Machine-learning estimates, not calculations

According to ML-r2SCAN+rVV10, tetragonal Ti2N (110) grown on scheelite ZrGeO4 (112) (remark: this method failed a lab check: work of separation) has a work of separation of 3.63 J/m².